Estimated by a model fitted to DFT

ML-predicted HSE06 gives I_i diffusion in BN (boron nitride) in #194 (hexagonal, 1+ charge state) a migration barrier of 0.25 eV. ML-r2SCAN gives diffusion of Hf-site Ni via Hf vacancies in HfO2 (hafnium oxide) in #29 (polar orthorhombic, 2- charge state) a migration barrier of 2.83 eV. ML-r2SCAN gives diffusion of Si-site N via Si vacancies in SiC (silicon carbide) in #216 (3C, 2- charge state) a migration barrier of 5.34 eV. surrogate r2SCAN predicts that diffusion of In-site W via In vacancies in In2O3 (indium oxide) in #206 (bixbyite, neutral charge state) has a migration barrier of 3.38 eV. ML-predicted r2SCAN predicts that C migration by the interstitial mechanism in ZnTe in F-43m (zinc-blende, charge 0) has a migration barrier of 0.65 eV. estimated HSE06 gives diffusion of O-site Br via O vacancies in Al2O3 (alumina) in #167 (corundum, 1+ charge state) a migration barrier of 4.8 eV. estimated r2SCAN gives Ti_i diffusion in YOF (yttrium oxyfluoride) in #166 (rhombohedral, 2+ charge state) a migration barrier of 1.5 eV. ML-r2SCAN gives Ge migration by the interstitial mechanism in ZrO2 in P42/nmc (tetragonal, charge 0) a migration barrier of 1.37 eV.